Q: What does ML-r2SCAN give for the (12-1) surface of KRaRuUO7 (P21/m)?
A: The ionization potential (IP) is 5.0 eV.

Q: What does ML-r2SCAN give for the (10-1) surface of Ag2MoF8 (P-1)?
A: The ionization potential (IP) is 7.6 eV.

Task: estimate the ML-r2SCAN+rVV10 result for the (110) surface of Cd2ZnSe2S (Imm2).
Answer: ionization potential (IP) 6.1 eV

Q: What does ML-r2SCAN give for a (101) slab of tetragonal Mg3Al8AuO4F25 (I4/mcm, tetragonal)?
A: The ionization potential (IP) is 8.2 eV.

Q: What does ML-r2SCAN give for a (10-10) slab of rhombohedral RaGa2Ru2O7 (R32, rhombohedral)?
A: The ionization potential (IP) is 4.2 eV.

Task: estimate the ML-r2SCAN+rVV10 result for a (001) slab of tetragonal LiBi2AsTe2 (I-4m2, tetragonal).
Answer: ionization potential (IP) 4.8 eV

Task: estimate the ML-r2SCAN result for the (110) surface of Cs2Rb2Li3Fe5O11 (Ibam).
Answer: ionization potential (IP) 3.0 eV

Task: estimate the ML-r2SCAN result for the (10-11) surface of CsGaMo2O8 (P-3m1).
Answer: ionization potential (IP) 7.3 eV

Q: What does ML-r2SCAN give for a (1-12) slab of triclinic CdScMgTaO6 (P-1, triclinic)?
A: The ionization potential (IP) is 6.6 eV.

Q: What does ML-r2SCAN+U give for a (100) slab of orthorhombic La2O3 (Pbcn, orthorhombic)?
A: The ionization potential (IP) is 4.4 eV.

Task: estimate the ML-r2SCAN result for a (0001) slab of rhombohedral B4Te2S9O3 (R3, rhombohedral).
Answer: ionization potential (IP) 5.9 eV

Task: estimate the ML-PBEsol result for the (111) surface of Na3CuMgMo3O12 (Ia-3).
Answer: ionization potential (IP) 4.3 eV

Task: estimate the ML-r2SCAN result for a (100) slab of cubic Cu3AsS3 (P2_13, cubic).
Answer: ionization potential (IP) 5.3 eV

Q: What does ML-r2SCAN+rVV10 give for a (213) slab of tetragonal BaSiAs2 (I-42d, tetragonal)?
A: The ionization potential (IP) is 4.0 eV.

Q: What does ML-r2SCAN+rVV10 give for a (10-2) slab of monoclinic Ba2CaP2 (P2_1/c, monoclinic)?
A: The ionization potential (IP) is 2.9 eV.

Task: estimate the ML-r2SCAN+rVV10 result for the (100) surface of KCdGeP2 (P-1).
Answer: ionization potential (IP) 2.6 eV

Task: estimate the ML-r2SCAN result for a (10-11) slab of hexagonal KAgO2 (P6_3/mmc, hexagonal).
Answer: ionization potential (IP) 3.8 eV

Q: What does ML-r2SCAN give for a (100) slab of orthorhombic Ba3Lu2O6 (Cmce, orthorhombic)?
A: The ionization potential (IP) is 3.7 eV.

Q: What does ML-r2SCAN give for a (112) slab of tetragonal CdAs2 (P4_12_12, tetragonal)?
A: The ionization potential (IP) is 5.0 eV.

Task: estimate the ML-r2SCAN result for the (100) surface of Fe2BiSbO6 (P2221).
Answer: ionization potential (IP) 4.4 eV

Q: What does ML-r2SCAN give for the (001) surface of CsGa(NH2)F3 (P212121)?
A: The ionization potential (IP) is 6.1 eV.

Task: estimate the ML-r2SCAN+U result for a (110) slab of orthorhombic PdO2 (Pbcn, orthorhombic).
Answer: ionization potential (IP) 7.3 eV

Task: estimate the ML-r2SCAN+U+rVV10 result for the (001) surface of CuReO4 (I41/a).
Answer: ionization potential (IP) 6.5 eV

Task: estimate the ML-r2SCAN+rVV10 result for the (111) surface of Al2GeS7 (P213).
Answer: ionization potential (IP) 6.0 eV